Estimated by a model fitted to DFT

When Pm-3m CoAl(110) on Pm-3m SrTl(110) is calculated with ML-r²SCAN+rVV10, the interfacial work of separation is 2.13 J/m^2.

We ran ML-r²SCAN+rVV10 on P21/c Pt5Se4(001) on I4/mcm V5Si3(110) and found that its interfacial work of separation is 2.85 J/m^2.